Estimates, from a fitted model

# ML-estimated fundamental gap [eV]; ML-estimated bulk modulus [GPa]; ML-estimated atomic volume [Å³ per atom]; ML-estimated melting temperature T_m [K]; ML-estimated formation enthalpy per atom [eV/atom]
Al1.85Cu0.07Se2.93: 2.8, 44, 24.6, 1421, -1.12
trigonal KMo2O8Rb3 (P-3m1, no. 164): 4.8, 27, 19.53, 1132, -2.22
La0.8Eu0.2VO4: 3.1, 120, 14.14, 1823, -3.19
Y3InSe6: 1.8, 59, 26.5, 1534, -1.74
Ag0.95Cu0.05BiSF2: 1.9, 54, 17.69, 887, -1.35
Mg0.21Zn0.79S: 3.9, 73, 20.3, 1746, -1.19
MnSi2: 0.62, 150, 12.21, 1498, -0.28
KEu0.06Y0.94Te2O6: 3.2, 38, 17.29, 1245, -2.06
CsCa0.9Tm0.1Br3: 6.2, 18, 36.8, 1077, -2.32
Gd3NdS6: 2.2, 79, 23.0, 1882, -2.35
C2/m Ag3SmV2O6: 1.7, 130, 13.23, 1660, -2.00
orthorhombic B2GeO8Pr2 (Pbcn, no. 60): 5.3, 150, 11.50, 1668, -3.08
Bi2O2S3Sr2: 1.8, 47, 22.8, 1323, -1.65
ZnNb2SO7: 3.3, 80, 13.53, 1330, -2.28
As2Mg2Sr: 1.7, 49, 25.0, 1755, -1.08
BiFSe2Sr: 0.77, 50, 25.0, 1244, -1.84